ZnCuSeF (No. 129), F vacancy (V_F) | ML-r²SCAN with HSE06 band edges (remark: further charges may be stable) | (+/0) level relative to the valence band maximum 1.16 eV
Ba3Ca3Al3As7 (No. 62) | ML-r2SCAN | isotopically pure average lattice thermal conductivity at 300 K (r2SCAN, BTE) 1.53 W/m-K
amorphous Si56La25Sr19 oxide | ML-r2SCAN (remark: a learned potential made the glass) | energy of formation -3.25 eV per atom
YLaGe2 (Amm2), (001) surface | an ML model of the study of adsorption in HSE06+D4 (starting from r²SCAN's structures) | H adsorption energy (HSE06+D4) -0.53 eV
melt-quenched amorphous Ge0.65Zn0.22Ga0.13O1.72 | ML-r²SCAN+rVV10 (remark: a learned potential made the glass) | formation energy E_f -1.73 eV per atom
amorphous aluminum silicon tantalum oxide (Si/(Al+Si+Ta) = 0.38, Ta/(Al+Si+Ta) = 0.15) | ML-r²SCAN+rVV10 (remark: a learned potential made the glass) | E 92 GPa
CuPS3 (No. 136), Si incorporated on the P sublattice (Si_P) | an ML model of the study of a defect (r²SCAN+rVV10, against HSE06's band edges) (remark: further charges may be stable) | defect formation energy at mid-gap under the most favorable growth conditions 0.15 eV
P-3m1 PtTe2(0001) on a Fd-3m ZnGa2O4(110) substrate | ML-r²SCAN+rVV10 (remark: this method failed a lab check) | W_sep 0.45 J/m2